Task: estimate the ML-r2SCAN+rVV10 result for CdV2O2F8 (P-1).
Answer: hole mass 9 m_e

Q: What does ML-r2SCAN+U give for ZnCoO(PO$_{4}$) (P$\bar{1}$)?
A: The hole mass is 2.9 m_e.

Q: What does ML-r2SCAN give for Ba$_{3}$BiPtRuO$_{9}$ (C2/m)?
A: The hole mass is 4 m_e.

Q: What does ML-r2SCAN+rVV10 give for Fr$_{3}$Li$_{3}$Pu$_{3}$MnPS$_{12}$ (Cmcm)?
A: The hole mass is 4 m_e.